# Predictions of a model fitted to DFT for known or invented materials

Q: What does ML-r2SCAN+rVV10 give for yttrium copper antimonide (YCu3Sb3) (space group Im-3m)?
A: The formation energy is -0.24 eV/atom.

Q: What does ML-r2SCAN+U give for C2CrO6Tl (space group R-3)?
A: The formation energy is -1.69 eV/atom.

Q: What does ML-r2SCAN+rVV10 give for the Ba-Ga-Bi compound Ba3GaBi (space group C2/m)?
A: The formation energy is -0.75 eV/atom.

Task: estimate the ML-r²SCAN result for Mn2Ir9Os4 (space group P4/mmm).
Answer: formation energy -0.11 eV/atom

Q: What does ML-r2SCAN+rVV10 give for Ni4Al (space group I4/m)?
A: The formation energy is -0.28 eV/atom.

Q: What does ML-r²SCAN give for cesium cobalt sulfide (Cs2Co3S4) (space group Ibam)?
A: The formation energy is -0.91 eV/atom.

Task: estimate the ML-r2SCAN+rVV10 result for the Ba-Au-Bi compound Ba2Au7Bi (space group P-4m2).
Answer: formation energy -0.50 eV/atom

Q: What does ML-r²SCAN give for molybdenum technetium silicide (MoTc2Si) (space group Cmcm)?
A: The formation energy is -0.28 eV/atom.

Task: estimate the ML-r2SCAN+rVV10 result for potassium aluminum germanide (KAl2Ge2) (space group I4/mmm).
Answer: formation energy -0.14 eV/atom

Q: What does ML-r²SCAN give for Te2AuO6 (space group P-1)?
A: The formation energy is -0.72 eV/atom.

Task: estimate the ML-r2SCAN+D4 result for Bi4ClSe2 (space group R-3m).
Answer: formation energy -0.39 eV/atom

Task: estimate the ML-r2SCAN+rVV10 result for C22H24Eu2O16 (space group P-1).
Answer: formation energy -0.78 eV/atom

Task: estimate the ML-r²SCAN result for Pu2Hg17Te (space group Pc).
Answer: formation energy -0.16 eV/atom

Q: What does ML-r²SCAN give for Hg4As3 (space group Fmmm)?
A: The formation energy is 0.11 eV/atom.

Q: What does ML-r²SCAN give for Bi3O3S (space group P-31m)?
A: The formation energy is -0.92 eV/atom.

Q: What does ML-r²SCAN give for magnesium scandium hafnium oxide (MgSc2HfO6) (space group R3)?
A: The formation energy is -3.63 eV/atom.